Calculated results with some random noise added

crystal  space group  system  functional  remark  result
bixbyite Sc2O3  -  V_Sc-H_i complex  approximate HSE06  the host may rearrange around v_Sc–H_i(+2); the host may rearrange around v_Sc–H_i(+1)  +2/+1 charge-state transition energy above the VBM 0.29 eV
InGaZnO4  P2/m  Hf substituting for In paired with an extra, interstitial O atom, an ordered alloy  approximate HSE06  -  energy of the +1/-1 transition above the valence band top 2.6 eV
zircon, ZrSiO4  -  N on the O site beside a F_O substitution  approximate HSE06  F_O–N_O(+5) may not be converged; the host may rearrange around F_O–N_O(+5); the host may rearrange around N_O(+4)  binding energy (positive if they attract) (F_O(+1) + N_O(+4) → F_O–N_O(+5)) -0.57 eV
monoclinic ZrO2  -  interstitial H paired with Sr occupying one Zr site at nearest-neighbour distance  approximate HSE06  the host may rearrange around Sr_Zr(0)  binding energy with pair and constituents neutral 3.73 eV
c-In2O3  -  Mo on In's site next to Si on In's site  approximate HSE06  -  binding energy for Mo_In(+1) + Si_In(+1) → Mo_In–Si_In(+2) 0.21 eV
m-HfO2  -  nearest-neighbor pair of Sn at a Hf site and a S atom occupying an O site  approximate HSE06  a level of S_O–Sn_Hf may be missing  position of the +2/0 level above the VBM 1.66 eV
quartz-type GeO2  -  vacancy of Ge next to interstitial H  approximate HSE06  v_Ge–H_i(-3) may not be converged; v_Ge–H_i can rearrange into a lower defect; v_Ge(-4) may not be converged; v_Ge can rearrange into a lower defect  binding energy (positive if they attract) (v_Ge(-4) + H_i(+1) → v_Ge–H_i(-3)) 4.44 eV
wurtzite GaN  P63mc  interstitial N as a nearest neighbour of In occupying one Ga site  approximate HSE06  -  position of the +2/+1 level above the VBM 0.63 eV
cubic Y2O3  -  Hf_Y-V_O complex  approximate HSE06  -  binding energy for Hf_Y(+1) + v_O(+1) → Hf_Y–v_O(+2) 0.06 eV
TiO2  I41/amd  +1 state of H_int, anatase  approximate HSE06  -  diffusion barrier (within the (0 0 1) plane) 0.9 eV
Hf0.5Zr0.5O2 in hafnia's polar orthorhombic form, with Hf and Zr in alternate (001) planes  -  Al at a Zr site  approximate HSE06  -  0/-1 thermodynamic level (from VBM) 0.98 eV
α-Al2O3  -  Ca on Al's site next to Y on Al's site  approximate HSE06  -  transition level above valence band (0/-1) 1.41 eV
silicon  -  interstitial C next to the Pt-on-Si substitution  approximate HSE06  Pt_Si–C_i(0) can rearrange into a lower defect; the host may rearrange around Pt_Si–C_i(0); Pt_Si–C_i can rearrange into a lower defect  energy lowering upon pairing, Pt_Si(0) + C_i(0) → Pt_Si–C_i(0) 1.93 eV
zinc-blende SiGe  F-43m  hydrogen atom at an interstitial site beside boron substituting for silicon, an ordered alloy  approximate HSE06  B_Si–H_i(0) can rearrange into a lower defect; B_Si(-1) can rearrange into a lower defect  binding energy (Fermi level at the valence band's top) 0.86 eV
4H-SiC  -  Sc-on-Si substitution paired with a single Si vacancy at nearest-neighbour distance  approximate HSE06  Sc_Si–v_Si(0) can rearrange into a lower defect; the host may rearrange around Sc_Si–v_Si(0); Sc_Si–v_Si(-1) can rearrange into a lower defect; Sc_Si–v_Si can rearrange into a lower defect  0/-1 ionization level above the VBM 1.08 eV
h-BN  P63/mmc  Mg substituting for B and one B atom in place of a host N atom side by side  approximate HSE06  B_N–Mg_B(-3) has rearranged away from the named sites; B_N–Mg_B(-3) may not be converged  transition level above valence band (-1/-3) 5.15 eV
hafnon, HfSiO4  -  titanium in place of one hafnium atom next to the silicon vacancy  approximate HSE06  the host may rearrange around Ti_Hf–v_Si(+1); a lower state of Ti_Hf–v_Si(+1) may be missing; Ti_Hf–v_Si can rearrange into a lower defect  location of ε(+1/-1) above the valence band edge 2.21 eV
rutile SnO2  -  interstitially diffusing Pt with charge +2  approximate HSE06  -  hopping barrier for long-range diffusion (along [0 0 1]) 1.17 eV
MgO  Fm-3m  interstitial B diffusion, rock-salt, charge -1, unpaired electrons: 2  approximate r2SCAN  -  migration barrier (in all three dimensions) 2.6 eV
ZnO  P63mc  vacancy-mediated Li_Zn (V_Zn partner) carrying total charge -3, wurtzite  approximate HSE06  The guest and the vacancy have formal charges of one sign, so they may repel, and be kept together only by the definition  migration barrier (within the (0 0 1) plane) 1.36 eV
β-Si3N4  -  single Al atom replacing Si in the first coordination shell of a single Ti atom replacing Si  approximate HSE06  -  binding energy for Al_Si(0) + Ti_Si(0) → Al_Si–Ti_Si(0) -0.18 eV
zinc-blende GaAs  F-43m  Be on Ga's site next to Si on Ga's site  approximate HSE06  -  neutral complex dissociation energy 1.26 eV
α-quartz SiO2  P3221  single O vacancy with the Zr_Si substitutional defect as its nearest neighbour  approximate HSE06  -  binding energy when E_F lies at the conduction band's bottom 1.14 eV
rhombohedral LaAlO3  -  O vacancy directly beside a vacancy left by a missing Al atom  approximate HSE06  the host may rearrange around v_Al–v_O(+1); the host may rearrange around v_Al(-1)  binding energy (positive if they attract) (v_Al(-1) + v_O(+2) → v_Al–v_O(+1)) 2.03 eV